Estimated by a model fitted to DFT

the orthorhombic CaBr2(110)/SiO2(101) [P41212] interface was studied in ML-r2SCAN+rVV10, where its work of separation W_sep equals 1.66 J/m^2.
Within ML-r2SCAN+rVV10, the cubic CdTe(100)/monoclinic MgWO4(11-1) interface is found to have a work of separation W_sep of 0.36 J/m^2.
the tetragonal NbAs(001)/rhombohedral Ga2O3(10-11) interface was studied in ML-r2SCAN+rVV10 (remark: this method failed a lab check: work of separation), where its work of separation W_sep equals 3.39 J/m^2.
Within ML-r2SCAN+rVV10, the tetragonal Zr9S2(001)/tetragonal BaHI(001) interface (remark: this method failed a lab check: work of separation) is found to have a work of separation W_sep of 0.59 J/m^2.
the A15 Cr3Si(110)/cubic CdTe(100) interface was studied in ML-r2SCAN+rVV10 (remark: this method failed a lab check: work of separation), where its work of separation W_sep equals 2.57 J/m^2.
Within ML-r2SCAN+rVV10, the 2H-AgAlO2(10-10)/tetragonal AgGaSe2(101) interface is found to have a work of separation W_sep of 0.79 J/m^2.
P6/mmm YSi2(10-11) on P63/mmc Ti2AlN(0001) was studied in ML-r2SCAN+rVV10, where its work of separation W_sep equals 3.59 J/m^2.
Within ML-r2SCAN+rVV10, the hexagonal Zr(0001)/rhombohedral CaCO3(10-14) interface (remark: this method failed a lab check: work of separation) is found to have a work of separation W_sep of 1.11 J/m^2.